Formula  Theory  Remark  Valence band offset (first layer relative to the second layer) [eV]
Sr0.5Ca0.5SnO3/BaTi0.75Ge0.25O3 on SrTiO3(001)  an ML model of a dielectric-dependent hybrid+SOC  this method failed a lab check  -1.0
LaScO3/Ba0.5Sr0.5TiO3 interface on a (001) Sr0.5Ca0.5Zr0.75Ti0.25O3 substrate  an ML model of a dielectric-dependent hybrid+SOC  this method failed a lab check  -0.3